ML-r²SCAN+rVV10 gives Mg2IBrF2 (P-3m1, trigonal) a distance to the next conduction band of 1.16 eV.
ML-r²SCAN+rVV10 predicts that C7H9ClN4O4S (P-1, triclinic) has a distance to the next conduction band of 0.07 eV.
ML-r²SCAN+rVV10 predicts that AcSc3IF5 (P-1) has a distance to the next conduction band of 0.21 eV.
ML-DFT-r2SCAN gives SrCa2Th3Ta6O24 (I-4m2, tetragonal) a distance to the next conduction band of 0.05 eV.
ML-r²SCAN+rVV10 predicts that the francium rubidium oxide FrRbO2 (C2/c, monoclinic) has a distance to the next conduction band of 0.62 eV.
ML-r²SCAN+rVV10 gives BSeCl (C2/m, monoclinic) a distance to the next conduction band of 0.80 eV.
ML-r²SCAN+rVV10 gives the indium rhodium selenide InRhSe3 (P2_1/m, monoclinic) a distance to the next conduction band of 0.32 eV.
ML-DFT-r2SCAN predicts that the magnesium aluminum titanium nitride MgAl2TiN4 (Pmn2_1, orthorhombic) has a distance to the next conduction band of 0.04 eV.
ML-DFT-r2SCAN predicts that Ag2HgSiSe2S2 (Fmm2, orthorhombic) has a distance to the next conduction band of 2.10 eV.
ML-r²SCAN+rVV10 predicts that CdN4H8Cl2 (C2/m, monoclinic) has a distance to the next conduction band of 1.55 eV.
ML-r²SCAN+rVV10 gives TlBa2SbS5 (Cmc21) a distance to the next conduction band of 0.47 eV.
ML-DFT-r2SCAN predicts that Na2GeSe2S (Cmc2_1, orthorhombic) has a distance to the next conduction band of 0.40 eV.